Estimated by a model fitted to DFT

ML-r2SCAN+rVV10 predicts that F-43m AlP(100) on I41/a BaWO4(001) has a separation work of 1.25 J/m².
ML-r2SCAN+rVV10 predicts that a P63/mmc MoS2(0001)/I23 Bi12SiO20(110) junction has a separation work of 0.28 J/m².
ML-r2SCAN+rVV10 gives Im-3m Cr(111) on Fm-3m ScSb(100) a separation work of 2.06 J/m².
ML-r2SCAN+rVV10 gives Zn(0001) on GeO2(0001) (quartz structure) (remark: this method failed a lab check: a work of adhesion's change between two substrates) an ideal work of separation (W_sep) of 0.3 J/m².
ML-r2SCAN+rVV10 predicts that a P-3m1 SrMg2N2(10-11)/P42/nmc ZrO2(100) junction has a separation work of 1.81 J/m².
ML-r2SCAN+rVV10 gives a P-3m1 Ag2F(10-10)/Pm-3m Ti3AlN(110) junction a separation work of 3.96 J/m².
ML-r2SCAN+rVV10 gives an I-42d CuInS2(110)/R-3m RbSmO2(10-14) junction a separation work of 0.8 J/m².
ML-r2SCAN+rVV10 predicts that a Fm-3m Ag(110)/P4/mmm PdHg(111) junction has a separation work of 2.35 J/m².
ML-r2SCAN+rVV10 predicts that a Fd-3m Ge(100)/Fm-3m SrF2(110) junction has a separation work of 0.47 J/m².
ML-r2SCAN+rVV10 predicts that a Fm-3m NdTe(100)/Fm-3m TbTe(100) junction has a separation work of 1.13 J/m².
ML-r2SCAN+rVV10 predicts that a P-3m1 Mg3Sb2(0001)/F-43m GaAs(110) junction has a separation work of 0.79 J/m².
ML-r2SCAN+rVV10 gives a Fd-3m Ge(100)/R-3m SrNiF6(11-20) junction a separation work of 2.28 J/m².
ML-r2SCAN+rVV10 predicts that an Im-3m Mo(110)/P-3m1 SrMg2N2(0001) junction (remark: this method failed a lab check: work of separation) has a separation work of 1.93 J/m².
ML-r2SCAN+rVV10 gives a Fm-3m LaS(100)/Fm-3m InTe(100) junction a separation work of 1.19 J/m².
ML-r2SCAN+rVV10 gives a Fm-3m Pd(111)/Fm-3m Co2MnSn(110) junction a separation work of 4.07 J/m².
ML-r2SCAN+rVV10 predicts that a C2/c VS4(11-1)/Pnma SnSe(100) junction has a separation work of 0.32 J/m².
ML-r2SCAN+rVV10 gives I4/mmm Hf3Te2(001) on Pnma Sb2S3(100) (remark: this method failed a lab check: work of separation) a separation work of 0.27 J/m².
ML-r2SCAN+rVV10 predicts that Pm-3m YZn(100) on Fm-3m SrS(100) (remark: this method failed a lab check: work of separation) has a separation work of 0.79 J/m².
ML-r2SCAN+rVV10 gives a Pm-3m LuPd(111)/Pm-3m TmIn3(111) junction a separation work of 2.3 J/m².
ML-r2SCAN+rVV10 predicts that a Pm-3n Cr3Si(100)/P63mc BeO(11-20) junction (remark: this method failed a lab check: work of separation) has a separation work of 1.31 J/m².
ML-r2SCAN+rVV10 predicts that a P6/mmm ZrB2(10-11)/Pn-3m SiC2N4(100) junction (remark: this method failed a lab check: work of separation) has a separation work of 1.95 J/m².
ML-r2SCAN+rVV10 gives Fm-3m LaSb(100) on Fm-3m HoTe(100) a separation work of 0.82 J/m².
ML-r2SCAN+rVV10 predicts that I4/mmm K2UO4(001) on Fm-3m NaI(100) has a separation work of 0.36 J/m².
ML-r2SCAN+rVV10 predicts that a P-3m1 Sb2Te(0001)/P-3m1 MgI2(01-11) junction (remark: this method failed a lab check: work of separation) has a separation work of 0.24 J/m².
ML-r2SCAN+rVV10 gives an I41/amd Zr9S2(001)/I4/mmm Cs2HgO2(001) junction (remark: this method failed a lab check: work of separation) a separation work of 1.32 J/m².
ML-r2SCAN+rVV10 gives a Fm-3m Ir(111)/R-3m B6As(0001) junction (remark: this method failed a lab check: work of separation) a separation work of 3.98 J/m².
ML-r2SCAN+rVV10 gives a R-3m Ti5Al2C3(0001)/Im-3m Cr(111) junction a separation work of 3.39 J/m².
ML-r2SCAN+rVV10 gives Pm-3m YMg(100) on Pm-3m LaAlO3(100) (remark: this method failed a lab check: work of separation) a separation work of 3.19 J/m².
ML-r2SCAN+rVV10 predicts that a Pm-3m CsAu(110)/Pca21 HfO2(110) junction has a separation work of 0.85 J/m².
ML-r2SCAN+rVV10 predicts that a P-31c Ti6O(0001)/P-3m1 Sb2Te(0001) junction has a separation work of 2.04 J/m².
ML-r2SCAN+rVV10 predicts that a Cmcm HfTe5(010)/P6/mmm YSi2(10-11) junction has a separation work of 0.45 J/m².
ML-r2SCAN+rVV10 predicts that Pm-3m YB6(111) on P4/mmm TiAl(101) has a separation work of 3.89 J/m².